Compound & Space group & Theory & Bulk resistivity at room temperature [uOhm cm] \\
\hline
Mn₃Co₆PRh₃N₂ & P-3 & ML-DFT-r2SCAN & 59 \\
CaAu4Zn2 & I4/mmm & ML-DFT-r2SCAN & 16 \\
MnCoPtSn & F-43m & ML-DFT-r2SCAN & 10 \\
FeRu6Pt7 & R3m & ML-DFT-PBEsol & 29 \\